Estimated by a model fitted to DFT

* FeCo(110)/RuSi(100) interface: surrogate r2SCAN+rVV10 (remark: this method failed a lab check: work of separation) interface separation energy 3.7 J/m2